{"compound": "melt-quenched amorphous AlGeSe (atomic ratio Al:Ge:Se = 45:16:39)", "method": "ML-r2SCAN+rVV10", "remark": "a learned potential made the glass", "Young's modulus E [GPa]": 58}
{"compound": "melt-quenched amorphous Hf–Si–Ta–Sr–O (20 at.% Hf, 6 at.% Si, 5 at.% Ta, 2.3 at.% Sr and 66.7 at.% O)", "method": "ML-r2SCAN+rVV10", "remark": "a learned potential made the glass", "Young's modulus E [GPa]": 112}